Estimated by a model fitted to DFT

1. 3C-SiC (F-43m), O_C-Co_i complex: surrogate HSE06 (remark: shallow levels aren't counted) depth of the +3/+2 level below the CBM 1.5 eV
2. wurtzite GaN, N substituting for Ga paired with a single Cl atom replacing N at nearest-neighbour distance: estimated HSE06 (remark: shallow levels aren't counted) transition level above valence band (0/-1) 2.97 eV
3. zinc-blende GaP, Te on interstitial sites in the 0 charge state: ML-estimated r2SCAN migration enthalpy 0.96 eV
4. zinc-blende InP (F-43m), Ba on In's site next to Ta on In's site: ML-estimated HSE06 binding energy with pair and constituents neutral 1.4 eV
5. wurtzite AlN, P on N's site next to W on Al's site: surrogate HSE06 binding energy of the -1 complex 0.99 eV
6. cubic diamond (C), vacancy on the C site paired with a N interstitial: ML-HSE06 pair binding energy at total charge -2 4.83 eV
7. rock-salt MgO, 1NN complex of one Te atom in place of a host O atom with the Te_O substitutional defect: ML-HSE06 (remark: shallow levels aren't counted) transition level above valence band (+4/+3) 0.64 eV
8. zinc-blende ZnS, Co in interstitial configuration with charge 0: surrogate r2SCAN kinetic barrier to long-range diffusion 0.44 eV
9. TiSi2, Li(Ti) diffusing via V(Ti), C54: surrogate r2SCAN migration energy 3.23 eV
10. crystalline InGaZnO4, with Ga and Zn ordered in rows, substitutional S on the O sublattice next to a Ga vacancy: estimated HSE06 binding energy of the +3 complex 6.36 eV
11. Hf0.5Zr0.5O2 in hafnia's polar orthorhombic form, with Hf and Zr in alternate (001) planes, Y on Zr's site next to interstitial Cu: estimated HSE06 energy gain upon Y_Zr(0) + Cu_i(+2) → Y_Zr–Cu_i(+2) 0.52 eV
12. rhombohedral LaAlO3 (R-3c), single Ca atom replacing La with the Hf-on-Al substitution as its nearest neighbour: ML-estimated HSE06 pair binding energy at total charge +2 0.06 eV